Estimates from a network trained on simulations for materials that may not exist (not simulated directly):

When CdSe/Cd0.5Mg0.5S0.3125Se0.3125Te0.375 on Zn0.125Cd0.875Se(001) is calculated with ML-HSE06 + spin-orbit coupling (remark: this method failed a lab check), the electron barrier from the first layer into the second is 0.72 eV.

When the In<sub>0.75</sub>Al<sub>0.25</sub>As–In<sub>0.875</sub>Ga<sub>0.125</sub>As heterointerface on a (110) GaSb substrate is calculated with ML-HSE06 + spin-orbit coupling (remark: this method failed a lab check), the electron barrier from the first layer into the second is -0.27 eV.

We ran ML-HSE06 + spin-orbit coupling on the In<sub>0.4375</sub>Ga<sub>0.5625</sub>As–In<sub>0.1875</sub>Al<sub>0.8125</sub>P heterointerface on a (001) In<sub>0.5</sub>Al<sub>0.5</sub>As substrate (remark: this method failed a lab check) and found that its electron barrier from the first layer into the second is 0.40 eV.

We ran ML-HSE06 + spin-orbit coupling on the Si<sub>0.375</sub>Ge<sub>0.625</sub>–Si<sub>0.59375</sub>Ge<sub>0.28125</sub>Sn<sub>0.125</sub> heterointerface on a (001) Si<sub>0.5</sub>Ge<sub>0.5</sub> substrate (remark: this method failed a lab check) and found that its electron barrier from the first layer into the second is -0.14 eV.